Estimated by a model fitted to DFT

According to ML-estimated r2SCAN+rVV10, γ-Ni (110) on a low-pressure Mg₃BN₃ (10-12) substrate (remark: this method failed a lab check: work of separation) has an ideal work of separation (W_sep) of 1.8 J/m2.
At the ML-estimated r2SCAN+rVV10 level, cubic LaRh₂ (111) on a hexagonal La₁₀Si₈O₃ (10-10) substrate shows an ideal work of separation (W_sep) of 2.6 J/m2.
At the ML-estimated r2SCAN+rVV10 level, cubic RuAl (100) on an orthorhombic MoGe₂ (001) substrate shows an ideal work of separation (W_sep) of 5.5 J/m2.
At the ML-estimated r2SCAN+rVV10 level, P63/mmc Os(0001) on Pnma YScO3(110) (remark: this method failed a lab check: work of separation) shows an ideal work of separation (W_sep) of 1.7 J/m2.
According to ML-estimated r2SCAN+rVV10, trigonal CaMg₂N₂ (0001) on an orthorhombic CsCuO (010) substrate has an ideal work of separation (W_sep) of 0.5 J/m2.
According to ML-estimated r2SCAN+rVV10, Pc Ag2ZnSiO4(010) on I4/mmm Bi2O2Te(112) has an ideal work of separation (W_sep) of 1.2 J/m2.
At the ML-estimated r2SCAN+rVV10 level, orthorhombic NiSi (001) on an orthorhombic CsCuO (100) substrate (remark: this method failed a lab check: work of separation) shows an ideal work of separation (W_sep) of 1.5 J/m2.
According to ML-estimated r2SCAN+rVV10, F-43m AlSb(111)A on P63/mmc BN(0001) has an ideal work of separation (W_sep) of 0.3 J/m2.